ML-r²SCAN+U gives Cs3Y2V6CrO21 [P2/m] a G-modulus of 26.6 GPa.
ML-r²SCAN gives Ti2Ni2Al [P4/mbm] a G-modulus of 74 GPa.
ML-r²SCAN+U predicts that Cu8ZnCoTa6O24 [P1] has a G-modulus of 71 GPa.
ML-r²SCAN gives Y4Ga7Cu2AgPt2 [Amm2] a G-modulus of 54 GPa.